These calculated values have been blurred a little, so none is exact

| Compound | Symmetry | Case | Functional | Result |
|---|---|---|---|---|
| zincblende CdTe | - | gallium–vacancy complex (GaCd–VCd) | approximate HSE | (−1/+1) CTL above the VBM 0.43 eV |
| monoclinic HfO2 | No. 14 | yttrium–hydrogen complex (Y_Hf–H_i) | approximate HSE | (0/+1) CTL above the VBM 0.13 eV |